The numbers that follow are not calculations or measurements: all are machine-learned estimates of what the specified method would give. Some random noise has been added.

At the ML-HSE level, the E_b for neutral pair from neutral constituents (> 0 is attractive) for Au at an interstitial site adjacent to an Ag substitutional in Si is about 1.2 eV.
As for As on Ge's site next to Cr on Si's site in zinc-blende SiGe (F-43m, an ordered alloy), the binding energy (positive if they attract) (between neutral defects) with ML-HSE comes out at 1.9 eV.
Property: total complex binding energy (summed formation energies of the neutral constituents minus that of the neutral cluster); system: a cluster of one Si and one Sn substituted next to a vacancy in diamond-cubic germanium; ML-HSE value: 0.89 eV.
For reference, the ML-HSE capture energy (drop in energy on adding one neutral interstitial to the neutral cluster) for one Cr atom in an interstitial position attached to the N4V complex in elemental silicon is about -0.3 eV.
With the ML-HSE functional, the binding energy (positive if they attract) (between neutral defects) for a pair made of a Pd interstitial and Br incorporated on the Si sublattice (Pd_i–Br_Si) in zinc-blende Si0.5Ge0.5 (F-43m, No. 216, chemically ordered alloy) works out to about 1.7 eV.
The ML-HSE number for the Eb (neutral pair from neutral constituents, energy cost of separating the pair) of the B(Si)–Cd(Ge) pair in zinc blende Si0.5Ge0.5 (F-43m, #216, alloy with ordered site occupancy) is 0.11 eV.
The entry for Mo on Si's site next to interstitial C in diamond cubic Si (Fd-3m) records the ML-HSE binding energy for neutral defects (positive if bound) as 2.3 eV.
